Estimates, from a fitted model

For each compound: ML-estimated E_g [electron volts]; ML-estimated formation enthalpy per atom [eV atom⁻¹]; ML-estimated highest zone-center phonon frequency [cm-1]
In2.035B0.05S3: 2.2 -0.73 490
NdSbS2O: 1.4 -1.83 485
CaEuSe2: 2.3 -2.32 174
Ga0.1In0.9Nb3P6O24 (R3): 3.8 -2.55 1278
RbBiTe2: 0.58 -0.61 126
CsLiWO4: 5.2 -2.38 960
BaGdAg0.2Cu0.8Se3: 2.0 -1.77 199
Pb0.95Ba0.05F2: 5.7 -2.43 288
K1.9Ag0.1Ta15O32: 0.41 -2.89 809
Li3PdBr5: 1.9 -1.33 340
EuBr3: 2.4 -2.03 183
K2AgBiI6: 1.8 -0.88 154
K2Rb2Ge5O12: 4.7 -2.06 953
CdBi2Se4: 0.63 -0.41 176
RbMnCr2SbS6: 1.1 -0.89 383
LaCd2.98Zn0.02P3: 0.74 -0.62 294
Ba2NiW0.3Mo0.7O6: 2.4 -2.55 817
MnH2C2N3Cl (C2/c): 4.0 -0.22 3336
Al0.92Y0.08S (P-6m2): 2.5 -1.24 480
Cu3NbS3.88Se0.12: 2.6 -0.71 432
LaCrTeO6: 3.0 -2.38 717
ZnIn2Te2.31Se1.69: 1.5 -0.57 206
Ca2ZnO2Tl2Se2 (I4/mmm): 2.0 -1.67 512
CsPb0.4Sn0.6I3: 1.3 -1.05 109